Surrogate-model predictions

Calculations on Cu on Zn's site next to interstitial Na in wurtzite ZnO [P63mc] with estimated HSE yield a binding energy of the complex (energy released on pairing) for neutral pair from neutral constituents of 0.85 eV.
Calculations on the (Hf_{O}–H_{i}) defect complex in monoclinic HfO2 [P2_1/c] with estimated HSE yield a binding energy of the complex (energy released on pairing) for neutral pair from neutral constituents of 2.96 eV.
Calculations on V_{Si}-mediated N_{Si} diffusion in 3C-SiC [F-43m] (q = -1) with ML-estimated r²SCAN yield a migration barrier of 5.79 eV.
Calculations on interstitial Mo (Mo_{i}) diffusion in GaN (q = +4) with estimated HSE yield a migration barrier of 1.82 eV.
With ML-estimated r²SCAN, we obtain for interstitial Pt (Pt_{i}) diffusion in orthorhombic Si2N2O [Cmc2_1] (q = +2) a migration barrier of 0.91 eV.
With ML-estimated HSE, we obtain for the complex formed by Ca at the Al position and interstitial vanadium in corundum (Al2O3) (remark: shallow levels aren't counted) an E(+/2+) - E_VBM of 2.79 eV.
Calculations on the (Sb_{Al}–Li_{i}) defect complex in AlN with ML-estimated HSE yield a binding energy of the complex (energy released on pairing) for Sb_{Al}^•• + Li_{i}^• → (Sb_{Al}–Li_{i})^••• of -1.06 eV.
Calculations on interstitial Ni (Ni_{i}) diffusion in tetragonal SrTiO3 [I4/mcm] (q = 0) with ML-predicted HSE yield a migration barrier of 1.29 eV.